Formula & Space group & System & Functional & Remark & Result \\
\hline
amorphous Te69Si31 oxide & - & - & ML-r2SCAN+rVV10 & a learned potential made the glass & density 4.73 g/cm³ \\
ScZr$_{11}$ & P6/mmm & (10$\bar{1}$1) surface plane & ML-DFT-r2SCAN & - & work function 3.58 eV \\
amorphous LaN (atomic ratio La:N = 95:5, 2.424 g/cm3) & - & - & ML-DFT-r2SCAN & a learned potential made the glass & static dielectric constant 17.5 \\
Fe$_8$Hf$_3$Ta & R3m & - & ML-DFT-r2SCAN & - & plasma frequency 3.42 eV \\
CsY3Al4S13 & P4/ncc & - & ML-r2SCAN+rVV10 & - & shear modulus 23.9 GPa \\
BGdS$_3$ & Pna2$_1$ & (010) surface plane, from the bulk band edges & ML-DFT-HSE06 & - & ionization potential 7.10 eV \\
Ga$_{0.375}$Al$_{0.625}$As/MgSe$_{0.0625}$S$_{0.9375}$ on a (001) GaAs substrate & - & - & ML-HSE06+SOC & this method failed a lab check & hole barrier from the first layer into the second 2.27 eV \\
Al$_3$GeSi$_{28}$ & P$\bar{3}$1m & - & ML-r2SCAN, quasi-harmonic to first order & - & mean linear thermal expansion at 300 K by r2SCAN 4.3 10⁻⁶/K \\